According to ML-DFT (r2SCAN), BaIrSn2Ru [P4/mmm] has an elastic stiffness C33 of 173 GPa.
At the ML-r2SCAN+U level, orthorhombic MoBa2O4 [Pbca, orthorhombic] shows an elastic stiffness C33 of 180 GPa.
At the ML-r2SCAN+rVV10 level, La12H26N2O10 [P-1] shows an elastic stiffness C33 of 117 GPa.
At the ML-DFT (r2SCAN) level, orthorhombic SnFe2Sr3Ge10 [Cmcm, orthorhombic] shows an elastic stiffness C33 of 119 GPa.